Ba3YSc4(110) surface (No. 123); ML-r²SCAN; vacuum work function: 2.59 eV
Au2InBS4 (No. 82), B_In + In_B antisite pair, charge: 0; ML-r²SCAN; formation energy of a close antisite pair: 0.61 eV